Provenance: each value below was estimated by a machine-learned model emulating the named method, and none was calculated or measured. Some random noise has been added.

Based on surrogate DFT-r2SCAN, the interfacial segregation energy (energy at the preferred interface site, taking the semiconductor interior as zero) for Zn at a site normally held by Si at the IrSi (MnP type)/Si(110) interface (remark: an idealized interface) is estimated at about -1.7 eV.
Next is the vacancy-chromium pair (V_Ge–Crᵢ) in zinc-blende Si₀.₅Ge₀.₅ (an ordered alloy), where surrogate DFT-HSE06 puts the pair binding energy (neutral pair from neutral constituents, isolated defects minus complex) at 2.90 eV.
The surrogate DFT-HSE06 number for the binding energy (positive if they attract) (between neutral defects) of a complex of substitutional Fe and the Zn interstitial in elemental silicon (Si) is about 2.45 eV.
Next is the Nb–C complex (Nb_i–C_N) in β-Si3N4 (P63/m, hexagonal), where surrogate DFT-HSE06 puts the binding energy (positive if they attract) (between neutral defects) at about 4.2 eV.
What does surrogate DFT-r2SCAN give for the relaxed film-substrate work of separation of the Nb(110)/BaO-terminated BaTiO3(001) boundary decorated with 6.3e14 B atoms per square centimetre (remark: not checked against measurements)? 1.1 J/m².
In this work, the relaxed work of separation (cost per unit area of detaching the film, with the impurity on the more favourable face) for Os(0001) on PdCoO2(01-12) with 2.9 atoms of O per square nanometre where the two meet (remark: not checked against measurements) at the surrogate DFT-r2SCAN level is 1.5 J/m².
Applied to an interstitial B atom at an interface site in the Bi/Si(001) stack (remark: an idealized interface), surrogate DFT-r2SCAN gives the segregation energy (dopant energy at the best interface site minus that inside the semiconductor) as -2.82 eV.
[surrogate DFT-r2SCAN] The solute segregation energy (energy with the dopant at its preferred interface site less that with it in the semiconductor) for one B atom in an interstitial position at the Ni3Si/Ge(110) interface (remark: an idealized interface) is -2.7 eV.
System: S at the Se position complexed with Ru in an interstitial position in 2H-tungsten(IV) selenide (#194); functional: surrogate DFT-HSE06; binding energy of the complex (neutral defects, > 0 is attractive): about 0.55 eV.
Surrogate DFT-HSE06 binding energy (neutral pair from neutral constituents, energy released on pairing) for the (B_i + Na_Ge) complex in α-Ge: about 4.6 eV.
With exchange and correlation described by surrogate DFT-HSE06, the binding energy (positive if they attract) (between neutral defects) for the Al_Ge-Hf_i associate in zinc-blende SiGe (ordered mixed crystal) is about 1.1 eV.
If surrogate r²SCAN+rVV10 is used for a film of Cr(110) on rock salt-structured TaN(110) with 2.4 atoms of P per square nanometre at the interface (remark: this method has passed no lab check, and failed one on pairs that react), the resulting work of separation after relaxation is 3.57 J/m².
Based on surrogate DFT-HSE06, the binding energy (positive if bound) for neutral defects for the Ru-Br pair (Ru_Si–Br_O) in zircon-type hafnium silicate is estimated at 6.08 eV.
Based on surrogate r²SCAN+rVV10, the relaxed film-substrate work of separation for Al(111) on HfSi2(101) with F impurities at 1.0e15 cm⁻² trapped beneath the film (remark: this method has passed no lab check, and failed one on pairs that react) is estimated at 1.4 J/m².
Surrogate DFT-HSE06 puts the Eb for neutral defects (energy cost of separating the pair) for the complex formed by a Ta interstitial and a Mn interstitial (Ta_i–Mn_i) in germanium (Ge) at about 2.0 eV.
This section concerns F_i–C_Te in CdTe, whose binding energy for neutral defects (isolated defects minus complex) in surrogate DFT-HSE06 is 1.0 eV.
Within surrogate DFT-HSE06, the binding energy E$_{b}$ (positive = bound) for neutral defects for the barium–cadmium complex (BaSi–CdSi) in zinc blende SiGe (chemically ordered alloy) comes to 0.29 eV.
